# Estimates from a network trained on simulations for materials that may not exist

According to ML-r2SCAN with HSE06 band edges, TiCu on 4H-SiC(000-1) (remark: this method failed a lab check) has an electron injection barrier of 1.04 eV.
According to ML-r2SCAN with HSE06 band edges, TiGa3 in contact with Ga2AsP(110) (remark: this method failed a lab check) has an electron injection barrier of 1.03 eV.
At the ML-r2SCAN with HSE06 band edges level, Ir in contact with N-terminated diamond(110) (remark: this method failed a lab check) shows an electron injection barrier of 2.56 eV.
At the ML-r2SCAN with HSE06 band edges level, CoSi in contact with AlN(0001) (remark: this method failed a lab check) shows an electron injection barrier of 2.49 eV.
According to ML-r2SCAN with HSE06 band edges, W5Si3 in contact with Si(111), with Pt segregation (remark: this method failed a lab check) has an electron injection barrier of 0.68 eV.
At the ML-r2SCAN with HSE06 band edges level, Pd2Si on BeTe(001) (remark: this method failed a lab check) shows an electron injection barrier of 1.98 eV.
According to ML-r2SCAN with HSE06 band edges, MnCoSi on Ge(110) (remark: this method failed a lab check) has an electron injection barrier of 0.46 eV.
According to ML-r2SCAN with HSE06 band edges, YGa2 in contact with 4H-SiC(0001) (remark: this method failed a lab check) has an electron injection barrier of 1.29 eV.
According to ML-r2SCAN with HSE06 band edges, PdGa on SiGe(001) (remark: this method failed a lab check) has an electron injection barrier of 0.78 eV.
According to ML-r2SCAN with HSE06 band edges, ScAu in contact with GaN(0001) (remark: this method failed a lab check) has an electron injection barrier of 0.97 eV.
At the ML-r2SCAN with HSE06 band edges level, ZrIr2 in contact with Si(111) (remark: this method failed a lab check) shows an electron injection barrier of 0.53 eV.
According to ML-r2SCAN with HSE06 band edges, PtZn on InP(110) (remark: this method failed a lab check) has an electron injection barrier of 0.32 eV.
According to ML-r2SCAN with HSE06 band edges, Mg2Y in contact with SiGe(110) (remark: this method failed a lab check) has an electron injection barrier of 0.55 eV.
According to ML-r2SCAN with HSE06 band edges, Sc5Si3 in contact with Si(111), with Sn segregation (remark: this method failed a lab check) has an electron injection barrier of 0.21 eV.
At the ML-r2SCAN with HSE06 band edges level, TiGa3 in contact with InGaP2(001) (remark: this method failed a lab check) shows an electron injection barrier of 0.76 eV.
According to ML-r2SCAN with HSE06 band edges, Mg5Ga2 on CdZnTe2(001) (remark: this method failed a lab check) has an electron injection barrier of 0.32 eV.
At the ML-r2SCAN with HSE06 band edges level, YAu on ZnTe(001) (remark: this method failed a lab check) shows an electron injection barrier of 0.72 eV.
At the ML-r2SCAN with HSE06 band edges level, LaNi3 in contact with Si(100) (remark: this method failed a lab check) shows an electron injection barrier of 0.30 eV.
At the ML-r2SCAN with HSE06 band edges level, Ti3AlC2 in contact with β-Ga2O3(001) (remark: this method failed a lab check) shows an electron injection barrier of -0.14 eV.
At the ML-r2SCAN with HSE06 band edges level, IrSi in contact with β-Ga2O3(-201) (remark: this method failed a lab check) shows an electron injection barrier of 0.13 eV.
According to ML-r2SCAN with HSE06 band edges, Ta3B4 in contact with Si(111), with Er segregation (remark: this method failed a lab check; 4f levels left out) has an electron injection barrier of 0.36 eV.
At the ML-r2SCAN with HSE06 band edges level, Ti2N on 6H-SiC(0001) (remark: this method failed a lab check) shows an electron injection barrier of 1.07 eV.
At the ML-r2SCAN with HSE06 band edges level, YIr on AlGaSb2(001) (remark: this method failed a lab check) shows an electron injection barrier of 0.24 eV.
At the ML-r2SCAN with HSE06 band edges level, RhSi in contact with AlGaN2(0001) (remark: this method failed a lab check) shows an electron injection barrier of 1.55 eV.